Machine-learning estimates, not calculations

Formula, Symmetry, System, Method, Remark, Result
h-boron nitride, -, nearest-neighbor N(B)–Cu(i) pair, estimated HSE06, -, "E_bind (neutral pair from neutral constituents, positive = bound) 2.57 eV"
corundum aluminium oxide, -, "interstitial germanium (Ge(i)) diffusion, 2- charge state", ML-predicted r²SCAN, -, migration barrier 1.74 eV
anatase TiO2, I41/amd, Nb on Ti's site next to interstitial C, ML-predicted HSE06, shallow levels aren't counted, trap level Et − Ev (+1/+2) 3.3 eV
wurtzite zinc(II) oxide, -, "interstitial arsenic (As(i)) diffusion, 1+ charge state", surrogate HSE06, -, migration barrier 0.88 eV
orthorhombic nickel monosilicide, -, vacancy-mediated fluorine diffusion on the nickel sublattice, ML-predicted r²SCAN, -, migration barrier 1.86 eV
wurtzite gallium(III) nitride, -, nearest-neighbor Hf(Ga)–Mn(Ga) pair, surrogate HSE06, -, "E_bind (n-type limit, EF = Ec, positive = bound) 0.62 eV"
zinc-blende indium(III) phosphide, -, nearest-neighbor Al(In)–Ge(In) pair, estimated HSE06, -, "E_bind (p-type limit, EF = Ev, positive = bound) -0.06 eV"
wurtzite aluminium nitride, P63mc, nearest-neighbor Nb(Al)–Cr(i) pair, estimated HSE06, shallow levels aren't counted, trap depth Ec − Et (0/+1) 1.85 eV
monoclinic gallia, -, nearest-neighbor Ti(Ga)–Fe(i) pair, surrogate HSE06, shallow levels aren't counted, trap level Et − Ev (+2/+3) 1.73 eV
carbon, Fd-3m, nearest-neighbor C(i)–F(i) pair, ML-estimated HSE06, shallow levels aren't counted, trap level Et − Ev (0/+1) 0.2 eV
GaAs, F-43m, "C migration by the vacancy mechanism, zinc-blende, on As's site, paired with a vacancy of As, charge -2", ML-HSE06, -, migration barrier 2.74 eV
zinc-blende GaP, F-43m, Cl on P's site next to Si on P's site, estimated HSE06, shallow levels aren't counted, trap level Et − Ev (0/+1) 1.68 eV